Machine-learning estimates for possibly hypothetical materials:

formula  symmetry  method  result
rhombohedral Sn2Co2Au2Ca  R-3m, rhombohedral  ML-r2SCAN  unscreened plasma frequency 3.59 eV
tetragonal Nb3ScO (102)  P4/mmm, tetragonal  ML-r2SCAN  work function φ 3.71 eV